Note: every value here is a machine-learned estimate of the named method's result; none was calculated or measured. Some random noise has been added.

ML-HSE06 predicts the pairing energy for neutral pair from neutral constituents (isolated defects minus complex) for the Cr_i-F_O associate in anatase titania (I41/amd) to be about -0.08 eV.
Method: ML-r2SCAN; property: relaxed adhesion energy (work per area to split the interface, minimized over which surface keeps the impurity); structure: Fe(110) bonded to MgSiN2(100) with sulfur at 10.9 atoms per nm² in between (remark: not checked against measurements); value: 0.3 J m-2.
With ML-r2SCAN, the interfacial work of separation for the Zn(0001)/HfSi(111) interface with fluorine at 13.5 atoms per nm² (remark: not checked against measurements) is 0.3 J m-2.
When the complex formed when the carbon interstitial joins the AsV cluster in diamond cubic elemental silicon (remark: all defects neutral) is treated with ML-HSE06, the stepwise interstitial binding energy is 5.0 eV.
ML-HSE06 binding energy (positive if they attract) (between neutral defects) for La on Ti's site next to interstitial Ag in rutile TiO2 (P42/mnm): 3.0 eV.
ML-HSE06 puts the pair binding energy (energy released on pairing) for neutral defects for the Bᵢ-Cl_Si associate in diamond cubic Si (Fd3̄m) at about 3.9 eV.
We report the ML-HSE06 association energy for neutral pair from neutral constituents (energy cost of separating the pair) for the Na-Co pair (Na_Ge–Coᵢ) in tetragonal GeO₂ as 6.7 eV.
Method: ML-HSE06; property: total complex binding energy (summed formation energies of the neutral constituents minus that of the neutral cluster); structure: a cluster of three N and one Sb substituted next to a vacancy in diamond cubic Si (Fd-3m); value: about 9.42 eV.
For a system consisting of the C2Be2V complex in diamond cubic Si (Fd-3m) (remark: all defects neutral), the ML-HSE06 total vacancy-dopant binding energy is 4.1 eV.
Modelling the O–vacancy complex (Oᵢ–V_Mg) in rock-salt MgO with ML-HSE06, one finds that the binding energy (positive if they attract) (between neutral defects) is 1.9 eV.
Question: For magnesium on the Ge sublattice at the Ge(111) face beneath a layer of Pt3Si (remark: an idealized interface), what is the segregation energy (dopant energy at the best interface site minus that inside the semiconductor) in ML-r2SCAN? Answer: -2.38 eV.
When the arsenic-selenium pair (As_O–Se_O) in C-type scandium oxide is treated with ML-HSE06, the association energy for neutral pair from neutral constituents (isolated defects minus complex) is 1.17 eV.
The ML-HSE06 E_bind for neutral defects (positive means attraction) for As on Si's site next to Hf on Si's site in diamond cubic Si (Fd-3m) is about 0.93 eV.
Entry for the amorphous SiO2/SiGe3(001) interface with interstitial sulfur (remark: an idealized interface; a learned potential made the glass): ML-r2SCAN segregation energy (negative when the best interface site is more stable than a site inside the semiconductor) = -3.16 eV.
